These calculated values have been blurred a little, so none is exact

Compound	Space group	Case	Theory	Remark	Result
baddeleyite (O2Zr)	-	Si-Si pair (Si(Zr)–Si(Zr))	approximate HSE06 hybrid DFT	some electrons of Si_Zr–Si_Zr(-2) may be the host's own	complex binding energy (energy released on pairing) for Si(Zr)′ + Si(Zr)′ -> (Si(Zr)–Si(Zr))′′ 0.62 eV
4H-CSi	P6_3mc	pair made of a vanadium-on-Si substitution and a B-on-Si substitution	approximate HSE06 hybrid DFT	-	complex binding energy (energy released on pairing) for B(Si)′ + vanadium(Si)^{×} -> (B(Si)–vanadium(Si))′ -0.22 eV